Machine-learning estimates, not calculations

At the surrogate r2SCAN+rVV10 level, ZrNi3(10-10)/GaAs(110) (remark: this method failed a lab check: work of separation) shows a work of interfacial separation of 2.51 J/m².

At the surrogate r2SCAN+rVV10 level, BaSiO3(001)/SrGa4O7(100) shows a work of interfacial separation of 1.69 J/m².

According to surrogate r2SCAN+rVV10, Nb5Ge3(110)/LaNbO4(010) (remark: this method failed a lab check: work of separation) has a work of interfacial separation of 1.42 J/m².

At the surrogate r2SCAN+rVV10 level, Co2FeAl(110)/P(010) (remark: this method failed a lab check: work of separation) shows a work of interfacial separation of 1.93 J/m².